# Predictions of a model fitted to DFT

Formula, Space group, Theory, r2SCAN-calculated average linear thermal expansivity at room temperature [×10⁻⁶ K⁻¹]
Si7PdRu7Rh, P4mm, "ML-r²SCAN, quasi-harmonic to first order", 7.9